Surrogate-model predictions

| compound | space group | system | functional | migration barrier [eV] |
|---|---|---|---|---|
| 4H-SiC | P6$_{3}$mc | interstitial Ta (Ta$_{\mathrm{i}}$) diffusion, q = +2 | ML-HSE06 hybrid DFT | 2.27 |
| rutile GeO$_{2}$ | P4$_{2}$/mnm | interstitial La (La$_{\mathrm{i}}$) diffusion, q = +3 | surrogate r2SCAN meta-GGA | 2.09 |
| polar orthorhombic HfO$_{2}$ | Pca2$_{1}$ | diffusion of Hf-site Be via Hf vacancies, q = -6 | ML-estimated HSE06 hybrid DFT | 1.94 |
| monoclinic ZrO$_{2}$ | P2$_{1}$/c | interstitial Au (Au$_{\mathrm{i}}$) diffusion, q = +1 | ML-estimated r2SCAN meta-GGA | 2.29 |